Surrogate-model predictions

ML-estimated r2SCAN+rVV10 gives the orthorhombic Fe3Al2Si4(021)/cubic Yb(100) interface a W_sep of 2.53 J m-2.

ML-estimated r2SCAN+rVV10 gives the cubic SrHg(100)/hexagonal Tc(10-10) interface a W_sep of 2.52 J m-2.

ML-estimated r2SCAN+rVV10 predicts that I4/m Nb4N5(001) on P4/nmm Ta2Se(001) has a W_sep of 0.93 J m-2.

ML-estimated r2SCAN+rVV10 gives wolframite-type MgWO4(010) with a Nb(110) overlayer (remark: this method failed a lab check: a work of adhesion's change between two substrates) a W_sep of 1.67 J m-2.

ML-estimated r2SCAN+rVV10 gives the oP10-CrB4(101)/C15 YRh2(100) interface a W_sep of 3.94 J m-2.

ML-estimated r2SCAN+rVV10 predicts that Pm-3n Mo3Ge(100) on Pcca BiGaO3(100) (remark: this method failed a lab check: work of separation) has a W_sep of 2.3 J m-2.

ML-estimated r2SCAN+rVV10 predicts that the cubic YB6(111)/monoclinic ScAl3N4(010) [wurtzite (11-20)] interface (remark: this method failed a lab check: work of separation) has a W_sep of 2.09 J m-2.

ML-estimated r2SCAN+rVV10 gives the hexagonal Co(10-10)/tetragonal ZrAl3(001) interface a W_sep of 3.74 J m-2.

ML-estimated r2SCAN+rVV10 predicts that P42/mnm IrO2(101) on P-3m1 Sc2C(0001) has a W_sep of 5.29 J m-2.

ML-estimated r2SCAN+rVV10 predicts that the hexagonal Si3N4(10-10)/fluorite ThO2(110) interface has a W_sep of 2.43 J m-2.

ML-estimated r2SCAN+rVV10 predicts that I4/mmm WSi2(110) on P-3m1 AgScSe2(10-12) (remark: this method failed a lab check: work of separation) has a W_sep of 1.55 J m-2.

ML-estimated r2SCAN+rVV10 predicts that the tetragonal Mo2B(101)/tetragonal Ni2B(110) interface has a W_sep of 5.08 J m-2.

ML-estimated r2SCAN+rVV10 gives the bcc Mo(111)/cubic Rb2PtCl6(111) interface (remark: this method failed a lab check: work of separation) a W_sep of 1.56 J m-2.

ML-estimated r2SCAN+rVV10 gives the trigonal MgCl2(0001)/cubic SrCl2(111) interface a W_sep of 0.17 J m-2.

ML-estimated r2SCAN+rVV10 gives the cubic TbHg(100)/C49 ZrSi2(021) interface a W_sep of 2.83 J m-2.

ML-estimated r2SCAN+rVV10 gives the orthorhombic Nb2B3(010)/cubic LuPd(100) interface a W_sep of 3.43 J m-2.